# Estimates from a network trained on simulations for materials that may not exist

With ML-DFT (r2SCAN), we obtain for amorphous SiO$_{2}$/HfO$_{2}$ with a mixed-oxide dipole layer (75% Na, 25% Ge) (remark: a learned potential made the glass; this method failed a lab check; the HfO2 is largely crystalline) a ΔV$_{th}$ of -1.225 V.
Calculations on amorphous SiO$_{2}$/HfO$_{2}$ with a mixed-oxide dipole layer (75% Sm, 25% Te) with ML-DFT (r2SCAN) (remark: a learned potential made the glass; this method failed a lab check; the HfO2 is largely crystalline) yield a ΔV$_{th}$ of -0.492 V.
With ML-DFT (r2SCAN), we obtain for amorphous SiO2/HfO2 with an oxide layer of 75% Sc and 25% La (remark: a learned potential made the glass; this method failed a lab check; the HfO2 is largely crystalline) a ΔV$_{th}$ of -0.282 V.
With ML-DFT (r2SCAN), we obtain for amorphous SiO2/HfO2 with an oxide layer of Mo, at 10.9×10¹⁴ cations/cm² (remark: a learned potential made the glass; this method failed a lab check; the HfO2 is largely crystalline) a ΔV$_{th}$ of -0.245 V.
Calculations on the a-SiO$_{2}$/a-HfO$_{2}$ interface with VO_x interlayer (V dose 3.6×10¹⁴ cm⁻²) with ML-DFT (r2SCAN) (remark: a learned potential made the glass; this method failed a lab check; the HfO2 is largely crystalline) yield a ΔV$_{th}$ of -0.233 V.
With ML-DFT (r2SCAN), we obtain for amorphous SiO$_{2}$/HfO$_{2}$ with a mixed-oxide dipole layer (50% In, 50% V) (remark: a learned potential made the glass; this method failed a lab check; the HfO2 is largely crystalline) a ΔV$_{th}$ of -0.144 V.
Calculations on amorphous SiO$_{2}$/HfO$_{2}$ with a mixed-oxide dipole layer (50% Sc, 50% Mg) with ML-DFT (r2SCAN) (remark: a learned potential made the glass; this method failed a lab check; the HfO2 is largely crystalline) yield a ΔV$_{th}$ of -0.258 V.
Calculations on amorphous SiO$_{2}$/HfO$_{2}$ with a mixed-oxide dipole layer (75% Ag, 25% Be) with ML-DFT (r2SCAN) (remark: a learned potential made the glass; this method failed a lab check; the HfO2 is largely crystalline) yield a ΔV$_{th}$ of -0.816 V.
With ML-DFT (r2SCAN), we obtain for the a-SiO$_{2}$/a-HfO$_{2}$ interface with YO_x interlayer (Y dose 3.6×10¹⁴ cm⁻²) (remark: a learned potential made the glass; this method failed a lab check; the HfO2 is largely crystalline) a ΔV$_{th}$ of -0.389 V.
With ML-DFT (r2SCAN), we obtain for amorphous SiO$_{2}$/HfO$_{2}$ with a mixed-oxide dipole layer (50% U, 50% Sn) (remark: a learned potential made the glass; this method failed a lab check; the HfO2 is largely crystalline) a ΔV$_{th}$ of -0.137 V.
With ML-DFT (r2SCAN), we obtain for amorphous SiO$_{2}$/HfO$_{2}$ with a mixed-oxide dipole layer (75% Po, 25% Ba) (remark: a learned potential made the glass; this method failed a lab check; the HfO2 is largely crystalline) a ΔV$_{th}$ of -1.049 V.
With ML-DFT (r2SCAN), we obtain for amorphous SiO$_{2}$/HfO$_{2}$ with a mixed-oxide dipole layer (50% Ac, 50% Zr) (remark: a learned potential made the glass; this method failed a lab check; the HfO2 is largely crystalline) a ΔV$_{th}$ of -0.408 V.
Calculations on amorphous SiO$_{2}$/HfO$_{2}$ with a mixed-oxide dipole layer (50% Sc, 50% Ti) with ML-DFT (r2SCAN) (remark: a learned potential made the glass; this method failed a lab check; the HfO2 is largely crystalline) yield a ΔV$_{th}$ of -0.070 V.
With ML-DFT (r2SCAN), we obtain for amorphous SiO2/HfO2 with an oxide layer of 50% Ca and 50% Zr (remark: a learned potential made the glass; this method failed a lab check; the HfO2 is largely crystalline) a ΔV$_{th}$ of -0.494 V.
With ML-DFT (r2SCAN), we obtain for amorphous SiO$_{2}$/HfO$_{2}$ with a mixed-oxide dipole layer (75% Te, 25% Sr) (remark: a learned potential made the glass; this method failed a lab check; the HfO2 is largely crystalline) a ΔV$_{th}$ of -0.893 V.
With ML-DFT (r2SCAN), we obtain for amorphous SiO$_{2}$/HfO$_{2}$ with a mixed-oxide dipole layer (75% Tl, 25% Sn) (remark: a learned potential made the glass; this method failed a lab check; the HfO2 is largely crystalline) a ΔV$_{th}$ of -0.964 V.
With ML-DFT (r2SCAN), we obtain for amorphous SiO$_{2}$/HfO$_{2}$ with a mixed-oxide dipole layer (75% Ca, 25% Ba) (remark: a learned potential made the glass; this method failed a lab check; the HfO2 is largely crystalline) a ΔV$_{th}$ of -1.045 V.
Calculations on amorphous SiO$_{2}$/HfO$_{2}$ with a mixed-oxide dipole layer (75% Al, 25% P) with ML-DFT (r2SCAN) (remark: a learned potential made the glass; this method failed a lab check; the HfO2 is largely crystalline) yield a ΔV$_{th}$ of 0.055 V.
Calculations on a-SiO$_{2}$/(La,Nb)O$_{x}$/a-HfO$_{2}$ (interlayer with La:Nb = 50:50 and 3.6×10¹⁴ cations cm⁻²) with ML-DFT (r2SCAN) (remark: a learned potential made the glass; this method failed a lab check; the HfO2 is largely crystalline) yield a ΔV$_{th}$ of -0.374 V.
With ML-DFT (r2SCAN), we obtain for amorphous SiO2/HfO2 with an oxide layer of 75% Y and 25% Ag (remark: a learned potential made the glass; this method failed a lab check; the HfO2 is largely crystalline) a ΔV$_{th}$ of -0.705 V.
With ML-DFT (r2SCAN), we obtain for amorphous SiO$_{2}$/HfO$_{2}$ with a mixed-oxide dipole layer (75% Gd, 25% Eu) (remark: a learned potential made the glass; this method failed a lab check; the HfO2 is largely crystalline) a ΔV$_{th}$ of -0.451 V.
Calculations on amorphous SiO2/HfO2 with an oxide layer of 75% Ti and 25% Sm with ML-DFT (r2SCAN) (remark: a learned potential made the glass; this method failed a lab check; the HfO2 is largely crystalline) yield a ΔV$_{th}$ of -0.159 V.
Calculations on amorphous SiO$_{2}$/HfO$_{2}$ with a mixed-oxide dipole layer (50% Al, 50% Rb) with ML-DFT (r2SCAN) (remark: a learned potential made the glass; this method failed a lab check; the HfO2 is largely crystalline) yield a ΔV$_{th}$ of -1.023 V.
Calculations on amorphous SiO$_{2}$/HfO$_{2}$ with a mixed-oxide dipole layer (75% Ta, 25% Te) with ML-DFT (r2SCAN) (remark: a learned potential made the glass; this method failed a lab check; the HfO2 is largely crystalline) yield a ΔV$_{th}$ of -0.527 V.